compound  space group  theory  plasma frequency ωp [eV]
Ti5Ru6Sn  Immm  ML-DFT-r2SCAN  1.92
Ni2PtSi2  P4/mbm  ML-DFT-r2SCAN  4.20
BaTiW14  C2  ML-DFT-r2SCAN  3.49
Cr9GaAl2  P4/mmm  ML-DFT-r2SCAN  2.00
ThReS  I4/mmm  ML-r2SCAN+rVV10  3.41
Au2As2S6  C2/m  ML-r2SCAN+rVV10  1.09
SrIrGaGe2  I-4m2  ML-DFT-r2SCAN  3.93
Sr7Pt2Ge2  Imm2  ML-DFT-r2SCAN  1.61
Zr2SiPd17  P-1  ML-DFT-r2SCAN  3.23
ZrTiFeAl  P4mm  ML-DFT-r2SCAN  3.29
BaNaCa4MgZn  I4/mmm  ML-DFT-r2SCAN  3.07
SrAl6Cu7Ir4  P42/mmc  ML-DFT-r2SCAN  3.83
VPd4Ag  Pmmm  ML-DFT-r2SCAN  3.64
SrMg2Ge2Bi2Pd4  Immm  ML-DFT-r2SCAN  3.93
Si3SnGe3BiRh4  P2/m  ML-DFT-r2SCAN  3.79
Ba2Pd5Sb  I4mm  ML-DFT-r2SCAN  2.42
Si4Os7Ge6  Im-3m  ML-DFT-r2SCAN  2.39
MnFe  Pmma  ML-DFT-r2SCAN  3.05
La6Ga2Al  P4/mmm  ML-DFT-r2SCAN  2.66
Ti4Sn3C2O6  Pnnm  ML-DFT-r2SCAN  3.35
In2ScNi3  P4/mmm  ML-DFT-r2SCAN  5.17
Y4In2O  C2/m  ML-DFT-r2SCAN  2.35
Y6Hf2N  P21/c  ML-DFT-r2SCAN  1.35
ThNi2B2C  I4/mmm  ML-DFT-r2SCAN  5.06